According to ML-DFT-r2SCAN, Ti5Si4(50-2) surface (No. 11) has a surface energy of 2.09 J/m².

According to ML-DFT-r2SCAN, CaMg5Ta2O2N6 (P1) has a predicted band gap of 2.00 eV.

According to ML-DFT-r2SCAN, Pb2SnNa (No. 63) has a predicted band gap of 0.00 eV.

According to ML-r²SCAN, quasi-harmonic to first order, Li2BaSiO4 (lithium barium orthosilicate) (No. 185) has a mean linear thermal expansion at 300 K by r2SCAN of 14.4 10⁻⁶/K.

At the ML-DFT-r2SCAN level, SbPS3 (P21/c) shows a bulk modulus of 14.5 GPa.

According to ML-r²SCAN+rVV10, ScBr3 (scandium bromide) (No. 176) (at a temperature of 300 K) has an isotopically pure lattice thermal conductivity of 1.36 W/(m K).

According to ML-DFT-HSE06, FeRaLiF6 (No. 149) has an electronic permittivity of 2.18.

According to ML-r²SCAN+U+rVV10, MoGeO5 (No. 85) has a shear modulus of 46.7 GPa.